Calculated results with some random noise added

According to approximate HSE06, a nearest-neighbor pair of Ta substituting for Zr and a Sc atom occupying a Zr site in monoclinic ZrO2 has a binding energy of the neutral pair of 4.55 eV.